Estimates for ideal, clean interfaces

crystal & functional & remark & work of separation [J m-2] \\
\hline
cubic TaN (100) grown on Ba$_3$As$_2$O$_8$ (01$\bar{1}$2) & ML-estimated r2SCAN+rVV10 & this method failed a lab check: work of separation & 1.17 \\
W(110) on MoSi2(001) (molybdenum disilicide structure) & ML-estimated r2SCAN+rVV10 & this method has passed no lab check, and failed one on pairs that react & 4.83 \\
CaO$_2$H$_2$ (0001) grown on Y$_3$TaO$_7$ (110) & ML-estimated r2SCAN+rVV10 & - & 0.91 \\
FeF$_2$ (001) grown on Ba$_2$ZrO$_4$ (001) & ML-estimated r2SCAN+rVV10 & - & 1.36 \\
NbGa$_3$ (112) grown on MgPd (110) & ML-estimated r2SCAN+rVV10 & - & 2.59 \\
TiB (101) grown on Gd$_2$BiO$_2$ (101) & ML-estimated r2SCAN+rVV10 & - & 2.89 \\
P63/mmc Ti2AlC(0001) on F-43m BN(110) & ML-estimated r2SCAN+rVV10 & this method failed a lab check: work of separation & 3.76 \\
NaBiO$_3$ (0001) grown on orthorhombic BaTiO$_3$ (100) & ML-estimated r2SCAN+rVV10 & - & 0.91 \\
Hf$_3$Al$_3$C$_5$ (0001) grown on Li (111) & ML-estimated r2SCAN+rVV10 & - & 1.69 \\
I41md TaP(101) on Pmmn Ag3Sn(021) & ML-estimated r2SCAN+rVV10 & - & 2.01 \\
fcc Co (111) grown on Nb$_3$Sn (100) & ML-estimated r2SCAN+rVV10 & - & 3.59 \\
NaBr (100) grown on MgGeAs$_2$ (110) & ML-estimated r2SCAN+rVV10 & - & 0.29 \\